Output of a DFT surrogate for real and hypothetical materials (not simulated directly):

[ML-r²SCAN+U] Y6TiTl2Co2O15 in Cm, at 300 K: isotopically pure lattice thermal conductivity = 2.23 W/(m K)
[ML-DFT-r2SCAN] Na₇TiS₆ in Pc: hole effective mass m_h* = 5.9 mₑ
[ML-DFT-HSE06] LuSeF in R3̄m: clamped-ion dielectric permittivity ε(∞) = 4.84
[ML-DFT-HSE06] Na2LiGaP2 in Ibam: predicted band gap = 2.01 eV
[ML-DFT-r2SCAN] amorphous As67Y21Al12 oxynitride with 30% N (remark: a learned potential made the glass): formation energy = -1.92 eV per atom
[ML-r²SCAN+rVV10] Y₀.₆₆B₀.₃₄O₁.₀₉₁N₀.₂₇₃ glass (remark: a learned potential made the glass): formation energy = -3.08 eV per atom
[ML-DFT-r2SCAN] Y3Zr8Sn in P4/m, (210) surface: electron work function = 3.41 eV
[ML-r²SCAN+rVV10] CaBeSi(101̄0) in P6₃/mmc: electron work function = 2.89 eV
[an ML model of the study of a defect (r²SCAN, against HSE06's band edges)] Cu3MnS4 in P-43m, interstitial H (remark: further charges may be stable): E_f(defect) at E_F = (E_V + E_C)/2 for the most favorable chemical potentials = 1.41 eV
[ML-r²SCAN with hybrid band edges] amorphous Ho0.7Ta0.3S1.8 on 4H-SiC (remark: a learned potential made the glass; this method failed a lab check; 4f levels left out): conduction band offset (Ho₀.₇Ta₀.₃S₁.₈ relative to 4H-SiC) = 0.00 eV
[ML-r²SCAN+rVV10] bilayer BiSbTe3 (remark: this method failed a lab check): work of adhesion (W_ad) = 0.308 J/m^2
[ML-r²SCAN+rVV10] Immm Ti3B4(001) on P-4m2 CdZnTe2(112) [zincblende (110)] (remark: this method failed a lab check): ideal work of separation (W_sep) = 1.67 J/m^2